ML-r²SCAN predicts that Mo at infinite dilution in Mg (P63/mmc) has a solution energy relative to the elemental solute of 1.65 eV.
ML-r²SCAN gives the (111) surface of SmAgGe (Pnma) an E_vac − E_F of 3.44 eV.
ML-r²SCAN gives Tm4Ge3Pd3Au2 (P21/m) an electrical resistivity at 300 K of 55 μΩ cm.
an ML model of the study of adsorption in HSE06+D4 (starting from r2SCAN's structures) gives a (210) slab of HfNi2 (Pnma) an adsorption energy E_ads of CH3 calculated using HSE06 with the D4 dispersion correction of -0.05 eV.
ML-r2SCAN+rVV10 with HSE06 band edges predicts that P63/mmc AuSn(10-11) on P63mc BeO(0001)A (remark: this method failed a lab check) has a Schottky barrier Φ_n of 5.17 eV.
ML-r2SCAN+rVV10 with HSE06 band edges gives Pn-3m Ag2O(110)/Fm-3m K2Pt(111) a ΔE_v (film relative to the substrate) of 0.12 eV.
ML-r²SCAN predicts that BeSi2C2 (I422) has a bulk modulus of 192 GPa.
ML-r²SCAN gives Pb2Pt2Co8MnTi12 (F4132) a bulk modulus of 150 GPa.
ML-r²SCAN gives a (110) slab of BeRu2Si (Fm-3m) a γ_surf of 2.45 J m⁻².
ML-r2SCAN with HSE06 band edges predicts that a N-for-O substitution (N_{O}) in Mg2Ge3O8 (C2/m) (remark: further charges may be stable) has an ε(−/0) − E_v of 2.48 eV.
ML-r2SCAN+rVV10 predicts that a (010) slab of Cd4HfSiGe2N8 (Pmn21) has an ionization energy of 4.84 eV.
ML-r²SCAN gives a (101) slab of Y2SiB3 (Fmmm) an E_vac − E_F of 3.39 eV.
ML-r2SCAN+rVV10 predicts that a (11-20) slab of In4GaAs5 (R3m) has an ionization energy of 5.11 eV.
ML-r2SCAN+rVV10 predicts that the CuAu(101)/VN(001) (rock salt type) interface (remark: this method failed a lab check) has an ideal work of separation of 1.63 J m⁻².
ML-r²SCAN predicts that a neutral La vacancy in La2Al2Ga3Pd3 (Pmma) (La-rich) has an energy of formation of 3.93 eV.
ML-r2SCAN and HSE06 predicts that SnTiY2O6F2 (P4/nmm) has a static dielectric constant κ of 16.9.